Approximate values: calculated results with some random noise added.

For a system consisting of Sc on ZnTe(001) (remark: this method failed a lab check: a barrier's change between two contacts on one III–V crystal; this method failed a lab check: a barrier's change between two nitrides or other such compounds on Si or Ge), the approximate r2SCAN with HSE06 band edges barrier height ΦBp is 1.15 eV.
Using approximate r2SCAN+rVV10 with HSE06 band edges, we find that the barrier height ΦBp for Pm-3m LaPb3(110) on Pnma Ca3AsN(100) (remark: this method failed a lab check: a barrier's change between two metals on one substrate) is about 0.77 eV.
What does approximate r2SCAN with HSE06 band edges give for the barrier height ΦBp of α-FeSi2 on Si(001) (remark: this method failed its lab check)? 0.80 eV.
The approximate r2SCAN+rVV10 with HSE06 band edges data give the barrier height ΦBp for Pm-3m FeNi3(100) on Pm-3m CsPbF3(100) (remark: this method failed a lab check: a barrier's change between two metals on one substrate) as 1.04 eV.
Our approximate r2SCAN with HSE06 band edges estimate of the barrier height ΦBp for the Pt2Si/AlAs(001) interface (remark: this method failed a lab check: a barrier's change between two contacts on one III–V crystal; this method failed a lab check: a barrier's change between two nitrides or other such compounds on Si or Ge) is about 0.50 eV.
Entry for rhombohedral Y2C(0001) deposited on tetragonal HfSiO4(100) (remark: this method failed a lab check: a barrier's change between two metals on one substrate): approximate r2SCAN+rVV10 with HSE06 band edges barrier height ΦBp = about 5.7 eV.
With approximate r2SCAN with HSE06 band edges, the barrier height ΦBp for the Pt2Ge/ZnO(0001) interface (remark: this method failed its lab check) is 2.3 eV.
Approximate r2SCAN with hybrid band edges | amorphous Si0.6Sr0.4O0.97N0.42 on InGaSb2 (remark: a learned potential made the glass; this method failed its lab check) | barrier height for holes going from InGaSb2 to Si0.6Sr0.4O0.97N0.42 | about 2.81 eV
The approximate r2SCAN+rVV10 with HSE06 band edges value of the barrier height ΦBp for hexagonal MoP(10-11) deposited on rhombohedral RbSmSe2(10-14) (remark: this method failed a lab check: a barrier's change between two metals on one substrate; 4f levels left out) is 1.1 eV.
Approximate r2SCAN with HSE06 band edges predicts the barrier height ΦBp for the Pt3Ga/AlGaN2(0001) interface (remark: this method failed its lab check) to be about 1.82 eV.
For the Pd2Ga/ZnTe(110) interface (remark: this method failed its lab check), we find the approximate r2SCAN with HSE06 band edges barrier height ΦBp to be about 1.08 eV.
Approximate r2SCAN with HSE06 band edges | the MgIn/Ge(110) interface (remark: this method failed its lab check) | barrier height ΦBp | about -0.07 eV
Applied to cubic RuAl(100) deposited on rhombohedral ZnSnO3(11-20) (remark: this method failed a lab check: a barrier's change between two metals on one substrate), approximate r2SCAN+rVV10 with HSE06 band edges gives the barrier height ΦBp as 2.39 eV.
We report the approximate r2SCAN+rVV10 with HSE06 band edges barrier height ΦBp for hexagonal TaSi2(0001) deposited on orthorhombic BaCu2S2(001) (remark: this method failed a lab check: a barrier's change between two metals on one substrate) as about 0.47 eV.
In the approximate r2SCAN+rVV10 with HSE06 band edges description of tetragonal PdHg(110) deposited on orthorhombic Sb2Se3(100) (remark: this method failed a lab check: a barrier's change between two metals on one substrate), the barrier height ΦBp is about 0.57 eV.
The entry for the Hf3Rh5/6H-SiC(000-1) interface (remark: this method failed its lab check) records the approximate r2SCAN with HSE06 band edges barrier height ΦBp as 2.5 eV.
Turning to Ni2Si on ZnTe(110) (remark: this method failed a lab check: a barrier's change between two contacts on one III–V crystal; this method failed a lab check: a barrier's change between two nitrides or other such compounds on Si or Ge), the approximate r2SCAN with HSE06 band edges barrier height ΦBp amounts to 0.9 eV.
Property: barrier height ΦBp; system: R-3m PdCoO2(01-12) on P21/c As2Se3(010) (remark: this method failed a lab check: a barrier's change between two metals on one substrate); approximate r2SCAN+rVV10 with HSE06 band edges value: about 0.74 eV.
